tetragonal In2BP3 in I-4m2; ML-r2SCAN+rVV10; direction-averaged phonon thermal conductivity of the isotopically pure crystal at 300 K from the Boltzmann transport equation with r2SCAN 26.3 W m-1 K-1
crystalline Pd3TaN4 gate electrode on a-HfSiO4, interfacial oxygen 2 nm⁻²; ML-DFT-r2SCAN (remark: a learned potential made the glass); W_sep (unrelaxed) 1.71 J m-2
Ge–As–Te–S glass (14 at.% Ge, 30 at.% As, 37 at.% Te and 19 at.% S); an ML model of a learned potential; density ρ 4.59 g/cm³
tetragonal Ca2Cu3AgGe4 in P-4m2; ML-DFT-r2SCAN; K0 83 GPa
Bi(0001) on ZnTiO3(0001) (ilmenite structure); ML-r2SCAN+rVV10 with HSE06 band edges; φBn 2.25 eV
cubic PbS in Fm-3m, lead-on-sulfur antisite defect; ML-r2SCAN+rVV10 with HSE06 band edges (remark: further charges may be stable); (0/-) charge transition level above the VBM 0.50 eV
ZrPdSi in Pnma, Pd migration by the interstitial mechanism, path: the easiest; ML-r2SCAN on a learned potential's paths; migration energy 1.02 eV
monoclinic Ba8GeN2 in C2/m; ML-r2SCAN+rVV10; bare plasma frequency ωpl 1.16 eV